{"formula": "IrO₂ (110)/single-layer PdS₂ contact", "xc": "ML-r2SCAN+rVV10", "work of adhesion W_adh for rigid separation [J/m^2]": 0.80}
{"formula": "Bi (0001)/single-layer TiS₃ contact", "xc": "ML-r2SCAN+rVV10", "work of adhesion W_adh for rigid separation [J/m^2]": 0.35}
{"formula": "Pb (110)/single-layer MoTe₂ contact", "xc": "ML-r2SCAN+rVV10", "work of adhesion W_adh for rigid separation [J/m^2]": 0.43}
{"formula": "Pd (111)/single-layer TiS₃ contact", "xc": "ML-r2SCAN+rVV10", "work of adhesion W_adh for rigid separation [J/m^2]": 1.71}